Estimated by a model fitted to DFT

estimated r2SCAN+rVV10 run on Pm-3m LaSn3(111) on P-3m1 HfTe2(0001) finished: work per unit area to separate the interface into two free surfaces = 0.55 J m⁻²
estimated r2SCAN+rVV10 run on LiGa(100) deposited on Zr9S2(001) finished: work per unit area to separate the interface into two free surfaces = 2.58 J m⁻²
estimated r2SCAN+rVV10 run on RbHoSe2(10-14) deposited on ZnO2H2(010) finished: work per unit area to separate the interface into two free surfaces = 0.9 J m⁻²
estimated r2SCAN+rVV10 run on P4/mmm CuAu(001) on P-4m2 AlInAs2(112) [zincblende (110)] (remark: this method failed a lab check: work of separation) finished: work per unit area to separate the interface into two free surfaces = 1.87 J m⁻²